Estimates, from a fitted model

ML-estimated transverse sound velocity [km·s⁻¹]
BaSrNiSb2 1.9
Ba1 Mg1 O6 Si2 3.4
Ge1 Mn1 Sb1 Te4 1.8
cubic Ba0.42Ni4Sb9.7Sn2.3 (Im-3) 2.4
Ag2S0.96Se0.04 1.1
Zr0.44Sc0.56 2.7
LuNi0.9Co0.1Sb 2.6
Ba1 Ni4 Pd10 Sn2 2.2